Surrogate-model predictions

* Fd-3m LaRh2(110) on I-42d ZnGeP2(110): surrogate r²SCAN+rVV10 (remark: this method failed a lab check: work of separation) work of separation 2.8 J/m²
* trigonal silver subfluoride (10-10)/CrB-type tantalum monoboride (001) interface: surrogate r²SCAN+rVV10 work of separation 3 J/m²
* I41/amd YSi2(001) on F-43m InAs(100): surrogate r²SCAN+rVV10 (remark: this method failed a lab check: work of separation) work of separation 1.6 J/m²
* Pm-3m NdZn(110) on I4/mmm Na3PaF8(110): surrogate r²SCAN+rVV10 (remark: this method failed a lab check: work of separation) work of separation 1.2 J/m²
* cubic niobium-germanium(100)/NaCl-type sodium iodide (100) interface: surrogate r²SCAN+rVV10 (remark: this method failed a lab check: work of separation) work of separation 0.6 J/m²
* hexagonal Zr₅Si₃(10-10)/tetragonal MgAs₄(101) interface: surrogate r²SCAN+rVV10 (remark: this method failed a lab check: work of separation) work of separation 2.4 J/m²
* hexagonal titanium diboride (10-12)/B1 lithium fluoride (100) interface: surrogate r²SCAN+rVV10 (remark: this method failed a lab check: work of separation) work of separation 1 J/m²
* trigonal hafnium diselenide (0001)/trigonal magnesium iodide (0001) interface: surrogate r²SCAN+rVV10 work of separation 0.2 J/m²
* monoclinic niobium diantimonide (10-1)/monoclinic Ni₃Sn₄(20-1) interface: surrogate r²SCAN+rVV10 work of separation 1.4 J/m²
* nickel(001)–scheelite-structured calcium molybdate (001) interface: surrogate r²SCAN+rVV10 (remark: this method failed a lab check: a work of adhesion's change between two substrates) work of separation 1.3 J/m²
* hexagonal niobium nitride (10-11)/orthorhombic calcium zirconate (001) interface: surrogate r²SCAN+rVV10 (remark: this method failed a lab check: work of separation) work of separation 2.2 J/m²
* CuAu(101)–M′-fergusonite-structured yttrium tantalate (−111) interface: surrogate r²SCAN+rVV10 (remark: this method failed a lab check: a work of adhesion's change between two substrates) work of separation 0.8 J/m²